# A fitted model's guesses for materials that may not exist

BaMnO2Br [Cmcm] | ML-r²SCAN+U | distance to the next valence band of its spin: 0.056 eV